Estimates from a network trained on simulations for known or invented materials

[ML-DFT-r2SCAN] ScIn3/Ge(110) Schottky junction: interfacial energy per unit area (γ_int) = 0.47 J/m^2